# Neural-network predictions (not calculations)

Task: estimate the ML-r2SCAN result for orthorhombic CoRh5Ag2 in Pbam.
Answer: D(E_F) 1.00 per eV per atom

Task: estimate the ML-r2SCAN result for orthorhombic Nb4Ga2Al9Si in Pmmm.
Answer: imaginary part of the dielectric constant at a wavelength of 633 nm 22.0